Machine-learning estimates, not calculations

{"compound": "corundum-type Al2O3 (11−20) with a CuAu (101) overlayer", "method": "ML-r2SCAN+rVV10", "remark": "this method failed a lab check: a work of adhesion's change between two substrates", "ideal work of separation [J m⁻²]": 1.2}
{"compound": "Ca3Ti2O7 (100) on cubic C (100)", "method": "ML-r2SCAN+rVV10", "ideal work of separation [J m⁻²]": 2}
{"compound": "TaSe3 (10-1) on Rb2PtS2 (011)", "method": "ML-r2SCAN+rVV10", "remark": "this method failed a lab check: work of separation", "ideal work of separation [J m⁻²]": 0.4}
{"compound": "Zr3O (10-11) on Ca3Ti2O7 (100)", "method": "ML-r2SCAN+rVV10", "remark": "this method failed a lab check: work of separation", "ideal work of separation [J m⁻²]": 1.6}
{"compound": "WTe2 (001) on wurtzite CuI (10-10)", "method": "ML-r2SCAN+rVV10", "remark": "this method failed a lab check: work of separation", "ideal work of separation [J m⁻²]": 0.2}
{"compound": "Sn (100) on Cu2HgSiTe4 (110)", "method": "ML-r2SCAN+rVV10", "remark": "this method failed a lab check: work of separation", "ideal work of separation [J m⁻²]": 0.7}
{"compound": "Hf2Ge (112) on Nd (0001)", "method": "ML-r2SCAN+rVV10", "ideal work of separation [J m⁻²]": 2.6}
{"compound": "AgScO2 (01-12) on RbCl (100)", "method": "ML-r2SCAN+rVV10", "ideal work of separation [J m⁻²]": 0.5}
{"compound": "NdPt2 (110) on ZnSe (110)", "method": "ML-r2SCAN+rVV10", "remark": "this method failed a lab check: work of separation", "ideal work of separation [J m⁻²]": 1.5}
{"compound": "Ta (110) on Ca2V2O7 (101)", "method": "ML-r2SCAN+rVV10", "remark": "this method failed a lab check: work of separation", "ideal work of separation [J m⁻²]": 1.6}
{"compound": "P63/mmc Nb2GaC(0001) on P63/mmc RhTe(10-10)", "method": "ML-r2SCAN+rVV10", "ideal work of separation [J m⁻²]": 3.4}
{"compound": "Hf2S (10-12) on HfSe2 (0001)", "method": "ML-r2SCAN+rVV10", "remark": "this method failed a lab check: work of separation", "ideal work of separation [J m⁻²]": 1.7}
{"compound": "Im-3m Mo(110) on F-43m GaAs(110)", "method": "ML-r2SCAN+rVV10", "remark": "this method failed a lab check: work of separation", "ideal work of separation [J m⁻²]": 2.7}
{"compound": "Ag (110) on FeCo (110)", "method": "ML-r2SCAN+rVV10", "ideal work of separation [J m⁻²]": 2.8}
{"compound": "Ni2B (101) with a La (111) overlayer", "method": "ML-r2SCAN+rVV10", "remark": "this method has passed no lab check, and failed one on pairs that react", "ideal work of separation [J m⁻²]": 3.6}
{"compound": "La2O2Se (0001) on Bi2Se3 (0001)", "method": "ML-r2SCAN+rVV10", "ideal work of separation [J m⁻²]": 0.5}